Estimates for ideal, clean interfaces

{"compound": "I4/mcm TiSb2(101) on Cmcm HfGe2(010)", "method": "estimated r2SCAN+rVV10", "ideal work of separation (W_sep) [J/m^2]": 1.91}
{"compound": "cubic NbN (100)/Mo3Si (100) interface", "method": "estimated r2SCAN+rVV10", "ideal work of separation (W_sep) [J/m^2]": 3.03}